Wherever a method is named below, the value is a machine-learned estimate of what it would give, not a calculation or measurement. Some random noise has been added.

Result for the Cd-on-Hf substitution and Cd on the Hf sublattice in adjacent positions in the HfO2 (Pca21) lattice, ML-estimated HSE06 level, binding energy (cost of moving the two defects far apart, all species neutral): -0.2 eV.
Q: What is the ML-estimated HSE06 defect-pair binding energy for the Li_i defect as a nearest neighbour of an interstitial Zn atom in crystalline InGaZnO4, with Ga and Zn ordered in rows (remark: all defects neutral)? A: 0.0 eV.
Next is one vanadium atom in place of a host Cd atom directly beside the Li_i defect in zinc-blende CdTe, where ML-estimated HSE06 puts the binding energy (energy released when two neutral defects form a neutral pair) at about 0.6 eV.
ML-estimated HSE06 | N at an interstitial site adjacent to P occupying one W site in bulk 2H-WSe2 | association energy (energy released on pairing, with all species neutral) | 1.1 eV
The ML-estimated HSE06 pair stabilization energy (energy saved by combining two neutral defects into a neutral complex) for a pair of adjacent defects in rock-salt MgO comprising an interstitial Pt atom and one Ge atom in place of a host Mg atom is 1.7 eV.
For an extra Mo atom between lattice sites and Mo at a site normally held by Zr on neighbouring sites in ZrSiO4 (I41/amd), we find the ML-estimated HSE06 binding energy (energy released when two neutral defects form a neutral pair) to be 6.0 eV.
